Machine-learning estimates, not calculations

With ML-predicted r2SCAN+rVV10, we obtain for the Ir(001)/bismite-structured Bi2O3(−101) interface (remark: this method failed a lab check: a work of adhesion's change between two substrates) a work of separation of 1.61 J/m².
With ML-predicted r2SCAN+rVV10, we obtain for Cr(100) on Ge(111) (remark: this method failed a lab check: work of separation) a work of separation of 2.4 J/m².